Estimated by a model fitted to DFT

crystal; symmetry; case; theory; remark; result
SiO2; P3221; Y migration by the interstitial mechanism, α-quartz, charge +1; ML-predicted HSE06; -; rate-limiting migration barrier 0.44 eV
ZrO2; -; As_O bound to a nearest-neighbour O vacancy, q = +1, monoclinic; ML-predicted r2SCAN; -; long-range migration barrier 2.62 eV
Hf0.5Zr0.5O2 in hafnia's polar orthorhombic form, with Hf and Zr in alternate (001) planes; -; Cu on Hf's site next to Sr on Zr's site; ML-estimated HSE06; shallow levels aren't counted; distance of the +1/0 level below the conduction band 4.99 eV
zinc-blende InP; F-43m; Cl on P's site next to S on P's site; ML-predicted HSE06; shallow levels aren't counted; thermodynamic charge transition level (+3/+1) from the valence band 0.79 eV
HfO2; P21/c; Ru in interstitial configuration [+4], monoclinic; surrogate r2SCAN; -; long-range migration barrier 3.2 eV
zinc-blende AlAs; -; Be at an Al site next to Sr on the Al site; surrogate HSE06; -; neutral complex dissociation energy 0.99 eV
wurtzite GaN; -; Nb occupying one Ga site paired with one Li atom in place of a host Ga atom at nearest-neighbour distance; surrogate HSE06; -; binding energy (positive if they attract) (Fermi level at the conduction band's bottom) 0.81 eV
zinc-blende SiC; -; arsenic in place of one silicon atom next to beryllium on the silicon site; ML-predicted HSE06; shallow levels aren't counted; ε(0/-1) referenced to the valence band edge 0.81 eV
rutile GeO2; -; complex of one Hf atom in place of a host Ge atom and a single Ni atom replacing Ge at nearest-neighbour separation; ML-estimated HSE06; shallow levels aren't counted; energy of the -1/-2 transition above the valence band top 1.8 eV
β-Si3N4; -; C on Si's site next to Sn on Si's site; ML-predicted HSE06; -; binding energy (positive if they attract) (between neutral defects) 0.45 eV
ZnO; P63mc; Nb_Zn + V_Zn complex in charge state -2, wurtzite; ML-estimated HSE06; -; energy barrier for diffusion (excluding formation) 1.42 eV
wurtzite AlN; P63mc; complex of a H atom at an interstitial site and an extra, interstitial Mn atom; surrogate HSE06; -; binding energy (positive if they attract) (H_i(+1) + Mn_i(+2) → H_i–Mn_i(+3)) -0.8 eV